Estimates, from a fitted model

# ML-estimated E_g [eV]; ML-estimated atomic volume [Å³]; ML-estimated total thermal conductivity [W/(m K)]; ML-estimated volume modulus [GPa]
KCoNb2O6F = 2.61 13.65 1.54 90
orthorhombic KYCdSe$_{3}$ (potassium yttrium cadmium selenide) (#63) = 2.54 28.4 1.25 30
Tl$_{6}$Cr$_{3}$Ga$_{3}$RuS$_{14}$ = 1.39 23.3 0.78 36
orthorhombic Sr$_{3}$Al$_{2.8}$Bi$_{1.2}$S$_{9}$ (strontium aluminum bismuth sulfide) (#33) = 2.49 24.3 0.66 42
Ca$_{3}$In$_{2}$Si$_{2.82}$Ge$_{0.18}$O$_{12}$ = 5.13 11.76 4.27 140
SrTaFO$_{2}$ = 1.11 13.69 3.79 130
Ba$_{2}$Hf$_{2}$SnPbS$_{8}$ = 1.64 25.2 0.62 53
LuNb$_{3}$O$_{9}$ (lutetium niobium oxide) = 3.65 12.03 1.80 150
MgTe2Hg (I-42d) = 1.23 33.0 1.11 38
CsKYb2HgS5 = 2.33 26.3 1.08 42
tetragonal AlZnInTe$_{4}$ (aluminum zinc indium telluride) (#82) = 1.83 31.5 1.90 33
Cs2TaCuSe4 = 2.35 33.6 0.76 17
Tl$_{4}$Pd$_{0.19}$Co$_{0.81}$Br$_{6}$ (thallium palladium cobalt bromide) = 2.25 31.9 0.337 17
Si$_{2}$H$_{18}$C$_{6}$Te$_{0.06}$S$_{0.94}$ = 5.34 10.48 2.75 8
La$_{2}$Re$_{2}$ClS$_{9}$ = 1.49 22.6 1.67 45
BePRbS4 = 3.77 24.0 1.77 21